Estimates, from a fitted model

Columns: ML-estimated hardness [HV]; ML-estimated enthalpy of formation from the elements [eV/atom]; ML-estimated room-temperature thermal conductivity [W/(m K)]; ML-estimated elastic modulus [GPa]; ML-estimated Debye characteristic temperature [K]
AuSbSn: 346 -0.13 14.3 71 180
Y$_{2.96}$Sm$_{0.04}$Ga$_{5}$O$_{12}$: 1505 -2.9 7.6 231 580
NdGa3B: 489 -0.50 21.8 133 340
Sn$_{3}$NiHf$_{5}$: 525 -0.56 8.4 177 280
NdRbS$_{3}$: 206 -1.7 1.19 46.7 230
FeIn$_{2}$O$_{4}$: 776 -1.8 7.4 143 410
As$_{6}$CrNi$_{6}$: 590 -0.33 8.8 155 330
Sc$_{2.94}$Co$_{0.06}$Pt: 427 -0.78 1.91 68 240
Ag$_{0.03}$Bi$_{0.62}$Pd$_{0.96}$Se$_{0.94}$P$_{0.4}$Pt$_{0.02}$S$_{0.02}$: 332 -0.37 5.6 74 190
Cr$_{2}$LuGe$_{2}$: 484 -0.43 6.0 131 320
ordered TiSi$_{0.5}$Sn$_{0.5}$: 724 -0.60 16.2 164 420
Ru$_{3}$Pd$_{2}$S$_{8}$: 620 -0.52 7.0 121 340
Sc$_{3}$Ge: 421 -0.67 4.10 116 380
C2H6Ni: 235 -0.04 10.9 38.3 400
ScIr3: 355 -0.62 37.9 316 320
CuBaS$_{2}$: 188 -1.3 1.09 62 270
Be$_{3}$Ca$_{5}$: 167 0.05 54 38.2 340
Rh$_{5}$Ba$_{2}$Ge$_{4}$: 538 -0.73 16.4 108 260
Ti$_{2}$Al$_{0.6}$Sn$_{0.4}$C: 477 -0.77 31.5 254 620
B$_{12}$Te: 2991 -0.13 32.5 356 940
AlCo3: 320 -0.25 45.9 172 420
Ag$_{9}$CeTe$_{6}$: 91 -0.37 0.304 40.4 150
Dy2CdGe2: 454 -0.77 13.6 130 290
Li0.92Ag0.08Mn2O4: 724 -2.0 3.77 109 470
Sc$_{5}$SiB$_{2}$: 911 -0.68 6.0 159 510
K2Au2Sb2Se6: 81 -0.49 0.59 24.9 140
Co$_{0.6}$Fe$_{0.4}$: 247 -0.10 126 212 460
CuLaBaSe$_{3}$ (Pnma): 220 -1.8 1.02 62 220
Gd$_{1.7}$Sm$_{0.3}$O$_{3}$: 767 -3.8 3.13 158 380
Sm2Zr2Zn: 223 -0.19 8.2 73 220
Sn$_{4}$GeTe$_{3}$: 132 -0.21 2.56 44.4 170